Formula; Symmetry; Case; Theory; Remark; Result
Cu3Sn(001) [Pmmn]/RbNdO2(10-14) [R-3m] contact; -; -; ML-r2SCAN+rVV10 with HSE06 band edges; "this method failed a lab check; 4f levels left out"; electron injection barrier 2.11 eV
Mg2WSi; Fm-3m; -; ML-DFT-r2SCAN; -; compression modulus 115 GPa
Bi2Te2Se; Cmmm; -; ML-r2SCAN+rVV10; -; compression modulus 33.4 GPa
Zr3TiO8; I-42m; F on O's site, in the growth that favours it most; ML-r2SCAN with HSE06 band edges; further charges may be stable; formation energy for EF in the middle of the band gap -1.04 eV
Ho5AsTe5; C2/m; (010) surface; ML-r2SCAN+rVV10; -; E_vac − EF 3.45 eV
As–Sb–Te–S glass (27 at.% As, 44 at.% Sb, 11 at.% Te and 18 at.% S); -; -; ML-r2SCAN with HSE06's shift; "a learned potential made the glass; this method failed a lab check"; estimated E_Tauc 0.47 eV
CuZrS3; P21/m; -; ML-r2SCAN+rVV10; -; mean linear CTE at room temperature 12.5 10⁻⁶/K
PbSb2; P4/nmm; Sb_i diffusion, path: the easiest; ML-r2SCAN on a learned potential's paths; -; migration barrier 0.19 eV